This document contains no calculations or measurements, only machine-learned estimates of what each named method would give. Some random noise has been added.

Note that the ML-estimated HSE06 complex binding energy (sum of the two neutral formation energies minus that of the neutral pair) for an interstitial S atom as a nearest neighbour of one Cr atom in an interstitial position in SiGe, ordered as zinc blende (the real alloy is random) is about 1.1 eV.
For a pair of adjacent defects in LaAlO3 comprising Br substituting for O and a vacancy on the O sublattice, the binding energy (cost of moving the two defects far apart, all species neutral) at the ML-estimated HSE06 level of theory is about 0.1 eV.
The ML-estimated r2SCAN functional places the film-substrate work of separation (including relaxation, with the impurity remaining on the surface where it is more stable) for a layer of Sn(100) on a substrate of Mo2N(101) (anti-anatase structure) with 7.9 F atoms per square nanometre sandwiched between them (remark: not checked against measurements) at 0.06 J/m².
In ML-estimated r2SCAN, the interfacial dopant segregation energy associated with the Pt interstitial in the interfacial region of V3Ir/Ge(001) (remark: an idealized interface) is -3.07 eV.
Here the binding energy of the added interstitial for a monovacancy with one Bi substituted in its first shell in Ge after capturing interstitial Al (remark: all defects neutral) is given by ML-estimated HSE06 as 4.3 eV.
The ML-estimated r2SCAN+rVV10 number for the relaxed adhesion energy (work per area to split the interface, minimized over which surface keeps the impurity) of Co(0001) in contact with Ta2O5(100) (B-type pentoxide structure) across an interface containing 1.2e15 B atoms per square centimetre (remark: this method failed a lab check: a work of adhesion's change between two substrates) is 0.87 J/m².
We report the ML-estimated HSE06 binding energy (drop in energy from two distant neutral defects to one neutral pair) for Y occupying one Hf site adjacent to the Pd interstitial in HfZrO4 as about 5.2 eV.
In this work, the capture energy (drop in energy on adding one neutral interstitial to the neutral cluster) for interstitial Co held at the vacancy-dopant cluster MgV in Si (Fd-3m) at the ML-estimated HSE06 level is 2.61 eV.
We report the ML-estimated r2SCAN interface segregation energy (lowest-energy interface site minus semiconductor bulk site) for interstitial Ta at an interface site in the HfOs/Si(110) stack (remark: an idealized interface) as about -2.28 eV.
